{"formula": "ScNi3Al2(01-12)", "sg": "P-3m1, #164", "xc": "ML-RPBE", "adsorption energy of O by RPBE [eV]": -1.78}
{"formula": "Pt6AuB3(111)", "sg": "P1, #1", "xc": "ML-r2SCAN", "adsorption energy of S by r2SCAN [eV]": -1.53}
{"formula": "Mg2Ta3B2Ru3", "sg": "C2/m", "case": "(001) surface", "xc": "ML-RPBE", "adsorption energy of H by RPBE [eV]": -0.35}
{"formula": "alpha-MgSO4(100)", "xc": "an ML model of the study of adsorption in HSE06 (starting from r2SCAN+rVV10's structures)", "adsorption energy of H by HSE06 [eV]": 1.82}
{"formula": "Hf5GeBi2(101)", "sg": "I4/mcm, #140", "xc": "an ML model of the study of adsorption in HSE06+D4 (starting from r2SCAN+rVV10's structures)", "adsorption energy of CO by HSE06+D4 [eV]": -3.46}
{"formula": "Ca3AlN3", "sg": "P21/c", "case": "(11-1) surface", "xc": "an ML model of the study of adsorption in HSE06+D4 (starting from r2SCAN+rVV10's structures)", "adsorption energy of O by HSE06+D4 [eV]": -0.18}
{"formula": "MnRh2Te4", "sg": "C2/m", "case": "(111) surface", "xc": "ML-RPBE", "adsorption energy of N by RPBE [eV]": 1.78}
{"formula": "AlTe5(010)", "sg": "Cmcm, #63", "xc": "ML-RPBE", "adsorption energy of OH by RPBE [eV]": 1.27}
{"formula": "Sr4Mg3Zn2(021)", "sg": "C2/m, #12", "xc": "ML-RPBE", "adsorption energy of S by RPBE [eV]": -2.81}
{"formula": "Sc2Ni2Al(010)", "sg": "C2/c, #15", "xc": "ML-RPBE", "adsorption energy of OH by RPBE [eV]": -1.98}
{"formula": "Sc2ZnC(0001)", "sg": "P63/mmc, #194", "xc": "ML-RPBE", "adsorption energy of O by RPBE [eV]": -3.11}
{"formula": "CaLaLiTe3", "sg": "Pnma", "case": "(012) surface", "xc": "ML-r2SCAN", "adsorption energy of CO by r2SCAN [eV]": -0.52}
{"formula": "Be3TeSe2", "sg": "Cmc21", "case": "(110) surface", "xc": "ML-r2SCAN", "adsorption energy of N by r2SCAN [eV]": 1.22}
{"formula": "ordered Si0.5Sn1.5Sb3Te(0001)", "sg": "P-6m2, #187", "xc": "ML-RPBE", "adsorption energy of N by RPBE [eV]": 1.04}
{"formula": "InGeSe", "sg": "R-3m", "case": "(11-20) surface", "xc": "an ML model of the study of adsorption in HSE06 (starting from r2SCAN's structures)", "adsorption energy of OH by HSE06 [eV]": 0.15}
{"formula": "SrRuO3(10-10)", "sg": "P63/mmc, #194", "xc": "ML-r2SCAN", "adsorption energy of H by r2SCAN [eV]": -0.99}